Estimated by a model fitted to DFT

{"formula": "tetragonal HfO₂(100) grown on Ca₂Al₂O₅(010)", "xc": "ML-r2SCAN+rVV10", "work of interfacial separation [J/m²]": 2.01}
{"formula": "Cu₂CdGeSe₄(001) grown on XeF₂(101)", "xc": "ML-r2SCAN+rVV10", "work of interfacial separation [J/m²]": 0.2}